A fitted model's guesses for known or invented materials (not first-principles results):

Pd9GaGe2 (space group P4/mmm); ML-r2SCAN meta-GGA; plasmonic quality factor −ε_1/ε_2 at 633 nm: 0.14